1. C8H7BrO2Ru (P-1), C migration by the vacancy mechanism, charge: 3, path: the easiest: ML-r2SCAN on a learned potential's paths migration barrier 1.0 eV
2. strontium niobium oxide Sr5Nb4O15 (P-4c2): ML-DFT-r2SCAN r2SCAN electronic dielectric constant 4.5
3. Y2OS2 (P2_1/c), F atom occupying a S lattice site (FS): ML-r2SCAN with HSE06 band edges (remark: further charges may be stable) transition level ε(1+/0) measured from the VBM 3.5 eV
4. NaF(100)/Y3TaO7(100) heterojunction, lattice match 2: ML-r2SCAN+rVV10 with HSE06 band edges valence band step from the substrate to the film -3.1 eV
5. Gd5O10K2Br3 (C2/m): ML-DFT-HSE06 ε_inf 3.3
6. CuCrF5 (C2/m): ML-r2SCAN+U predicted electronic band gap 1.8 eV
7. MgSn9As2Rh6 (P4/mmm): ML-DFT-r2SCAN room-temperature resistivity 51 μΩ cm
8. amorphous Sb44Si16Ge16Te24: ML-r2SCAN with HSE06's shift (remark: a learned potential made the glass; this method failed a lab check) predicted optical band gap (Tauc) 0.3 eV
9. Ge(111) covered by LaPb3(111), lattice match 3: ML-r2SCAN+rVV10 (remark: this method failed a lab check) work of interfacial separation 1.5 J m⁻²
10. ordered CaSe0.5S0.5 (P4/mmm): ML-DFT-HSE06 predicted electronic band gap 3.2 eV
11. MgSe (P6222): ML-HSE06+D3 heat of formation -1.3 eV atom⁻¹
12. cadmium ruthenium oxide CdRuO3 (Pm-3m), (211) face: ML-DFT-r2SCAN surface energy γ 1.2 J m⁻²
13. amorphous B83Ti17 oxide: ML-r2SCAN+rVV10 (remark: a learned potential made the glass) volumetric mass density 2.2 g/cc
14. Mo(110)/MgO2H2(0001) interface: ML-r2SCAN+rVV10 with HSE06 band edges (remark: this method failed a lab check) Φ_Bn 4.3 eV
15. scandium aluminum oxide Sc3AlO6 (R3), Nb atom occupying an Al lattice site (NbAl): ML-DFT-HSE06 (remark: further charges may be stable) transition level ε(0/1-) measured from the VBM 5.2 eV
16. thorium titanium oxide ThTiO4 (P-1), Ti self-interstitial (Ti_{i}): ML-DFT-HSE06 (remark: further charges may be stable) transition level ε(1+/0) measured from the VBM 4.6 eV
17. KTa3O8 (Cmcm), K vacancy, in the growth that favours it most: ML-r2SCAN with HSE06 band edges (remark: further charges may be stable) midgap formation energy 0.9 eV
18. GaAlAs2 (I-42d), Ge on Al's site: ML-r2SCAN with HSE06 band edges (remark: further charges may be stable) transition level ε(0/1-) measured from the VBM 1.8 eV
19. monoclinic MoSm2O6(130) slab, from the bulk band edges: ML-DFT-HSE06 (remark: 4f levels left out) valence band maximum below the vacuum level 7.2 eV
20. Li-Pt compound LiPt5 (P6/mmm): ML-r2SCAN+rVV10 predicted electronic band gap 0.0 eV
21. thallium aluminum arsenide TlAl4As5 (P2_1), H interstitial defect (H_{i}): an ML model of the study of a defect (r2SCAN+rVV10, against HSE06's band edges) (remark: further charges may be stable) E_form (mid-gap Fermi level, growth conditions favoring the defect) 1.7 eV
22. Tl2CsPO4 (Imm2): ML-DFT-r2SCAN conduction-band effective mass 0.6 m₀
23. Ti3SiC2(0001)/MgS(100) interface: ML-r2SCAN+rVV10 with HSE06 band edges (remark: this method failed a lab check) Φ_Bn 0.1 eV
24. calcium cadmium zinc sulfide Ca2CdZn2S5 (I-4m2), (100) face: ML-DFT-r2SCAN valence band maximum below the vacuum level 5.8 eV